| crystal | symmetry | case | functional | remark | result |
|---|---|---|---|---|---|
| Na2CBr | Immm | - | ML-r2SCAN | - | electronic permittivity by r2SCAN 2.63 |
| a-(GeO2)0.449(ZnO)0.427(In2O3)0.124 | - | - | ML-r2SCAN+rVV10 | a learned potential made the glass | formation energy -1.71 eV/atom |
| trigonal Ti3MnGa2C2 | P3m1 | (10-10) face | ML-r2SCAN | - | work function 4.11 eV |
| orthorhombic Ru2GeSb | Pmc21 | (010) face | ML-r2SCAN+rVV10 | - | work function 4.69 eV |
| In3Co5Ni10Ge3 | P4/mmm | - | ML-PBEsol+SOC | - | resistivity at 300 K 23.7 μΩ cm |
| triclinic Sn4Sc2O7 | P-1 | (001) face | ML-r2SCAN+rVV10 | - | surface energy 0.25 J/m2 |
| orthorhombic Sr2MnGeSe5 | Cmc21 | - | ML-r2SCAN+rVV10 | - | bulk modulus 41.4 GPa |
| InGaSb (In content 56.25%)/InGaSb (In content 87.5%) heterostructure, pseudomorphic on InSb(110) | - | - | ML-HSE06+SOC | this method failed a lab check | hole barrier from the first layer into the second 0.07 eV |
| orthorhombic YAu2In3 | Pmc21 | (012) face | ML-RPBE | - | adsorption energy of O by RPBE -0.98 eV |
| orthorhombic PbPd4F12 | Pmm2 | - | ML-HSE06 | - | predicted band gap 2.44 eV |
| crystalline W3Nb on an amorphous ZrO2 substrate | - | - | ML-r2SCAN | a learned potential made the glass; this method failed a lab check | effective work function 3.90 eV |
| monoclinic BaPtGeBi2 | P21/m | - | ML-r2SCAN+rVV10 | - | plasma frequency 3.53 eV |
| orthorhombic TiMnCdCO5 | Ima2 | - | ML-r2SCAN+U | - | shear modulus 40.0 GPa |
| tetragonal YMnFeO4 | P4122 | - | ML-r2SCANh | - | electronic permittivity 4.58 |
| Fe(110) on Cu2O(111) | - | - | ML-r2SCAN+rVV10 | this method failed a lab check | work of separation 2.88 J/m² |
| InGaAs (In content 18.75%)/InGaP (In content 37.5%) heterostructure, pseudomorphic on GaAs(001) | - | - | ML-HSE06+SOC | this method failed a lab check | electron barrier from the first layer into the second 0.42 eV |
| MgAl4AgPd18 | P4/mmm | - | ML-r2SCAN | - | plasma frequency 4.64 eV |
| triclinic TiMn2Cr3Pd2 | P1 | - | ML-r2SCAN | - | plasma frequency 2.49 eV |
| rhombohedral NdAgUO5 | R-3m | - | ML-r2SCAN | 4f levels left out | predicted band gap 1.66 eV |
| a-Ga3Ge10Te87 (at.%) | - | - | ML-r2SCAN+rVV10 | a learned potential made the glass | formation energy 0.08 eV/atom |
| a-Ga9Si26As31Se34 (at.%) | - | - | ML-r2SCAN+D3 | a learned potential made the glass | formation energy -0.19 eV/atom |
| triclinic ordered Mg0.8Zn0.2In | P-1 | - | ML-r2SCAN | - | bulk modulus 46.5 GPa |
| triclinic Hf7SiO16 | P-1 | (104) face, from the bulk band edges | ML-HSE06 | - | ionization potential 8.03 eV |
| a-(HfO2)0.536(ZrO2)0.262(Ta2O5)0.093(SrO)0.109 | - | - | ML-r2SCAN with HSE06's shift | a learned potential made the glass; this method failed a lab check | predicted Tauc gap 5.07 eV |